Formula	Theory	Remark	Tensile modulus [GPa]
non-crystalline Ge₂₈Te₂₉S₄₃	ML-r2SCAN+rVV10	a learned potential made the glass	17.8
non-crystalline (SiO₂)₀.₅₄₁(P₂O₅)₀.₁₇₆(MgO)₀.₂₈₂	ML-r2SCAN+rVV10	a learned potential made the glass	64
non-crystalline Si₀.₆₆Ca₀.₃₄O₀.₄₈₂N₀.₇₈₆	ML-r2SCAN+rVV10	a learned potential made the glass	130
non-crystalline (In₂O₃)₀.₅₀₄(SiO₂)₀.₃₀₁(GeO₂)₀.₁₉₅	ML-r2SCAN+rVV10	a learned potential made the glass	94
non-crystalline Al₀.₄₉In₀.₄₄Si₀.₀₅La₀.₀₂O₁.₀₅₃N₀.₃₁₅	ML-r2SCAN+rVV10	a learned potential made the glass	127
non-crystalline As₃₆Te₂₉Se₁₆S₁₉	ML-r2SCAN+rVV10	a learned potential made the glass	17.0
non-crystalline Ge₂₈As₄₅Sb₂₇	ML-r2SCAN+rVV10	a learned potential made the glass	40.1
non-crystalline Zr₀.₇₄Y₀.₂₆O₀.₇₈₄N₀.₇₂₄	ML-r2SCAN+rVV10	a learned potential made the glass	136